# A fitted model's guesses for real and hypothetical materials

kesterite Ag2ZnSnS4, gallium incorporated on the tin sublattice (Ga_{Sn}) by ML-HSE06 (remark: further charges may be stable) -> (+1/0) level relative to the valence band maximum 0.01 eV
C6H4N4O3Zn (P2_1/c, No. 14), nitrogen monovacancy (V_{N}) by ML-r2SCAN+rVV10 with HSE06 band edges (remark: further charges may be stable) -> (+1/0) level relative to the valence band maximum 3.32 eV
Na3Li3Ge2Se6 (R3m), Zr on Li's site by ML-r2SCAN+rVV10 with HSE06 band edges (remark: further charges may be stable) -> (+1/0) level relative to the valence band maximum 1.90 eV
CdSe2 (Pa-3), Br on Se's site by ML-r2SCAN+rVV10 with HSE06 band edges (remark: further charges may be stable) -> (+1/0) level relative to the valence band maximum 0.17 eV
MgRh2O4 (Fd-3m, No. 227), copper in an interstitial position (Cu_{i}) by ML-r2SCAN with HSE06 band edges (remark: further charges may be stable) -> (+1/0) level relative to the valence band maximum 2.47 eV
RbC4N5 (P2_1/c, No. 14), carbon monovacancy (V_{C}) by ML-HSE06 (remark: further charges may be stable) -> (+1/0) level relative to the valence band maximum 0.90 eV
ScSnTe3 (P-31m, No. 162), tin monovacancy (V_{Sn}) by ML-HSE06 (remark: further charges may be stable) -> (+1/0) level relative to the valence band maximum 0.24 eV
BaMg2P2 (P-3m1, No. 164), oxygen incorporated on the phosphorus sublattice (O_{P}) by ML-r2SCAN+rVV10 with HSE06 band edges (remark: further charges may be stable) -> (+1/0) level relative to the valence band maximum 1.68 eV
SnSe2 (P-3m1), F on Se's site by ML-r2SCAN+rVV10 with HSE06 band edges (remark: further charges may be stable) -> (+1/0) level relative to the valence band maximum 1.26 eV
Lu2O2Se (I4/mmm), Se vacancy by ML-HSE06 (remark: further charges may be stable) -> (+1/0) level relative to the valence band maximum 2.27 eV
C10H18N2O8Mg (P2_1/c, No. 14), hydrogen monovacancy (V_{H}) by ML-HSE06 (remark: further charges may be stable) -> (+1/0) level relative to the valence band maximum 0.95 eV
K3Rb4Zr2Sb3Mo9O42 (P1, No. 1), native oxygen interstitial (O_{i}) by ML-r2SCAN with HSE06 band edges (remark: further charges may be stable) -> (+1/0) level relative to the valence band maximum 1.66 eV